Estimates, from a fitted model

# ML-estimated band gap [eV]; ML-estimated melting point [K]; ML-estimated thermal conductivity [W/(m K)]; ML-estimated mean atomic volume [Å³ per atom]
Al2HfO5 6.46, 2266, 7.4, 10.72
C4H19K19Hg7N4S19 2.71, 634, 0.61, 20.7
CsPb0.52Sn0.48I3 (#62) 1.36, 761, 0.25, 46.1
Al6Cd5Hg2Te4Se12 2.07, 1243, 0.8, 27.3
Yb21Rb6BrO34 4.09, 2267, 2.9, 14.85
Ta2PbO6 3.33, 1904, 2.3, 13.36
ScTa2BrO5 1.20, 1898, 2.9, 14.22
CsLiFe2Cl8 2.30, 648, 1.2, 26.3
Ag2ZrTeO6 2.60, 1508, 2.2, 12.46
ZnH4N1.8Cl0.2O8 4.43, 490, 1.4, 9.90
YAg10B3O11 2.19, 1112, 1.0, 13.63
HgCd0.5Zn0.5Te2 0.56, 1057, 0.9, 32.1
CuAg2P2O7 2.39, 1024, 1.6, 12.35
Hf0.7Zr0.3O2 5.25, 2828, 5.1, 11.57
BaGa2SnO6 3.92, 1860, 3.2, 13.83
K2Nd2Mo3O10 1.01, 1704, 7.3, 13.46